Estimates, from a fitted model

# ML-estimated a lattice parameter [Å]; ML-estimated thermal conductivity [W/(cm K)]; ML-estimated bulk modulus B [gigapascals]
T-phase Al18Mn2Mg3 | 10.72 0.169 86
TlHPt3 (Pm-3m) | 4.186 0.192 181
TbPbAu2 (Fm-3m) | 7.09 0.209 92
Nb4CO2 (Fd-3m, #227) | 6.92 0.163 255
BiRu (P63mc) | 4.477 0.103 105
Ba3Lu2Cd5O11 (F-43m) | 8.76 0.0168 110
ScCoO (P213, #198) | 4.643 0.075 176
CdGd2Ge2 (P4/mbm, #127) | 7.58 0.091 77
Zr0.28Nb0.72C0.96 (Fm-3m) | 4.626 0.371 271
ReAs1.9P0.1 (P63/mmc, #194) | 6.043 0.074 173
Ni19Ba5Si12 (P-62m, #189) | 6.92 0.136 102
Ba4TaCd3O12 (R-3m) | 5.582 0.0163 105
Ag4TmP12 (Im-3, #204) | 8.54 0.0177 75
Ca2B2C7 (Fd-3m) | 6.89 0.254 101
EuPd0.46Au1.54Si2 (I4/mmm, #139) | 4.398 0.200 101
CuFeSrDyO5 (P4mm, #99) | 3.853 0.0429 118
MgH1.8F0.2 (P42/mnm, #136) | 4.755 0.078 57
Fe2Ni2Dy (I4/mmm, #139) | 4.143 0.228 110
Si3N (Pm-3m, #221) | 4.703 0.330 107
Pt2Sr6ON6 (R-3, #148) | 8.12 0.0227 82
Na2Bi5SbO11 (P4/mbm) | 9.75 0.0103 55
Bi2Zn2Yb (P-3m1, #164) | 4.574 0.0192 45.7
CuBiLi2 (F-43m, #216) | 6.50 0.206 47.6
Pb2SiCl2O3 (P4/mbm, #127) | 9.04 0.0099 37.3